# A fitted model's guesses for possibly hypothetical materials (not calculations)

Q: What does ML-r2SCAN+rVV10 give for monoclinic Rb2Mg3Se4 (Pm, #6)?
A: The static dielectric constant is 8.